Surrogate-model predictions

ML-estimated HSE run on monoclinic HfO2 (space group P21/c), K on Hf's site next to interstitial Li finished: binding energy E_b for (K_Hf–Li_i)[0] from K_Hf[-1] + Li_i[+1] (energy cost of separating the pair) = 0.65 eV